Rough figures, taken from calculations and perturbed at random

Within approximate HSE, O on N's site next to a vacancy of N in wurtzite AlN (space group P63mc) is found to have a trap level Et − Ev (0/+1) of 3.69 eV.
Within approximate r²SCAN, Auᵢ migration in θ-alumina (+1 charge state) is found to have a ΔEm ([0 1 0] direction) of 0.52 eV.
Within approximate HSE, the (Sc_Si + Cᵢ) complex in 4H-silicon carbide (space group P6₃mc) is found to have an Eb (> 0 is attractive) for Sc_Si (q = -1) + Cᵢ (q = +2) -> (Sc_Si-Cᵢ) (q = +1) of 1.43 eV.
Within approximate HSE, the (Mg_B + V_N) complex in h-boron nitride is found to have an Eb (> 0 is attractive) for Mg_B (q = 0) + V_N (q = +1) -> (Mg_B-V_N) (q = +1) of 3.52 eV.
The (Nb_Hf + V_Hf) complex in baddeleyite-type hafnium oxide was studied in approximate HSE (remark: the host may rearrange around Nb_Hf–v_Hf(+1); Nb_Hf–v_Hf can rearrange into a lower defect; the host may rearrange around v_Hf(0)), where its Eb (> 0 is attractive) for Nb_Hf (q = +1) + V_Hf (q = 0) -> (Nb_Hf-V_Hf) (q = +1) equals 0.11 eV.
The (Al_Hf + La_Hf) complex in monoclinic ordered Hf₀.₅Zr₀.₅O₂ (space group Pc) (alloy with ordered site occupancy) was studied in approximate HSE (remark: the host may rearrange around Al_Hf–La_Hf(+1); the host may rearrange around La_Hf(+1)), where its Eb (> 0 is attractive) for Al_Hf (q = 0) + La_Hf (q = +1) -> (Al_Hf-La_Hf) (q = +1) equals 1.17 eV.
Ge on Ga's site next to N on O's site in beta-Ga2O3 (space group C2/m) was studied in approximate HSE, where its Eb (> 0 is attractive) for Ge_Ga (q = +1) + N_O (q = 0) -> (Ge_Ga-N_O) (q = +1) equals -0.21 eV.